Machine-learning estimates, not calculations

When the Hf monovacancy next to the Hf monovacancy in ferroelectric orthorhombic HfO2 is calculated with ML-HSE06, the E_B (neutral) is 1.51 eV.